Predictions of a model fitted to DFT for known or invented materials (not calculations).

Calculations on an isolated Mo solute atom in face-centered cubic rhodium metal with ML-r²SCAN yield a heat of solution from its element of -1.0 eV. Calculations on amorphous Ge0.5O0.44As0.06 with ML-r2SCAN+D3 (remark: a learned potential made the glass) yield an estimated gap without tail states of 1.9 eV. Calculations on Rh_Sr in strontium sulfate (space group Pnma) with ML-r2SCAN with HSE06 band edges (remark: further charges may be stable) yield a transition level above valence band (0/-1) of 4.4 eV. Calculations on rubidium manganese oxide (Rb3MnO4) (space group Pmmm) with ML-r²SCAN yield a hole mass of 7 m_e.